Learned estimates of DFT results for materials that may not exist (not simulated directly):

With ML-r2SCAN+rVV10, we obtain for amorphous In₀.₆Ti₀.₂₄Ga₀.₁₆O₁.₆₂ (remark: a learned potential made the glass) a formation energy of -2.2 eV/atom. With ML-r2SCAN and r2SCAN+rVV10, we obtain for CdAl4Sb4S in R3m a static dielectric constant of 11. With ML-r²SCAN, we obtain for SmCu5Zn4 in P4/m a phonon-limited resistivity at 300 K of 17 μΩ cm. Calculations on Sc4AuAg3 in P4/mmm with ML-r²SCAN yield a shear modulus of 36 GPa. Calculations on tetragonal HfIr₂Mn in P4/mmm, tetragonal with ML-r²SCAN yield a shear modulus of 105 GPa. Calculations on Si0.34375Ge0.65625/Si0.875Ge0.125 on Si0.75Ge0.25(110) with ML-HSE06 + SOC (remark: this method failed a lab check) yield an electron barrier from the first layer into the second of -0.2 eV. With ML-r2SCAN+rVV10, we obtain for amorphous Ge₀.₁₉As₀.₁₆Se₀.₆₅ (remark: a learned potential made the glass) a Young's modulus of 14 GPa. With ML-r2SCAN+rVV10 with HSE06 band edges, we obtain for the Re(0001)–ZnO(101̄0) interface an electron barrier of 0.0 eV. With ML-r2SCAN+rVV10 with HSE06 band edges, we obtain for Ba₂SnO₄(001) [I4/mmm] deposited on KMgF₃(100) [Pm3̄m], fit 3 a valence offset (film less substrate) of 3.4 eV. With an ML model of a dielectric-dependent hybrid + SOC, we obtain for the interface of β-Ga₁.₅In₀.₅O₃ with β-Al₀.₅In₀.₂₅Ga₁.₂₅O₃ (substrate: β-Al₁.₂₅In₀.₂₅Ga₀.₅O₃(2̄01)) (remark: this method failed a lab check) an electron barrier from the first layer into the second of 0.5 eV. With ML-r²SCAN, we obtain for the (115) facet of orthorhombic Ni₇W₂ in Fmmm, orthorhombic a work function of 5.1 eV. With ML-r²SCAN, we obtain for orthorhombic MgN₂Zr in Pnma, orthorhombic (calculated at 300 K) an isotopically pure lattice thermal conductivity of 23 W/(m K). Calculations on tetragonal Br₂ClF₆I₃Ra₆ in P4/mmm, tetragonal with ML-r²SCAN yield an electronic permittivity by r2SCAN of 3.1. With ML-r²SCAN, we obtain for monoclinic Ba₆CaTi₂ in P2₁/m, monoclinic a bulk modulus of 12 GPa. Calculations on Sn on Mg's site in Mg2SnS3 in Cc with ML-r2SCAN with HSE06 band edges (remark: further charges may be stable) yield a transition level above valence band (+1/0) of 1.0 eV. Calculations on Si(110) covered by Hf₃Rh₅, with Ti segregation with ML-r²SCAN yield an interface energy of -0.1 J/m². Calculations on tetragonal As₂Ca in I4₁22, tetragonal with ML-r²SCAN yield a shear modulus of 19 GPa. With ML-DD-RSH-CAM, we obtain for Ba-site Rb in orthorhombic BaSO₄ (barium sulphate) in Pnma, orthorhombic (remark: further charges may be stable) a transition level above valence band (0/-1) of 2.2 eV. With ML-r2SCAN+rVV10, we obtain for amorphous ZnCaOxNy (Zn:Ca = 66:34, O:N = 57:43) (remark: a learned potential made the glass) a Young's modulus of 83 GPa. Calculations on BaAl3Co13Rh2 in P21/m with ML-r²SCAN yield a plasma frequency of 3.2 eV. With ML-HSE06 + SOC, we obtain for the interface of Ga₀.₃₇₅In₀.₆₂₅Sb with InAs (substrate: GaSb(001)) (remark: this method failed a lab check) an electron barrier from the first layer into the second of -0.7 eV. Calculations on amorphous SiZnOxNy (Si:Zn = 56:44, O:N = 50:50) with ML-r²SCAN (remark: a learned potential made the glass) yield a static dielectric constant of 9. Calculations on amorphous SiBYOxNy (Si:B:Y = 82:12:6, O:N = 15:85) with ML-r2SCAN+rVV10 (remark: a learned potential made the glass) yield a density of 3.1 g/cm³. Calculations on rhombohedral BaCdO₆Zr₂ in R3, rhombohedral (temperature: 300) with ML-r²SCAN yield a mean lattice thermal conductivity with one isotope of each element at 300 K by the Boltzmann equation in r2SCAN of 3 W/(m K).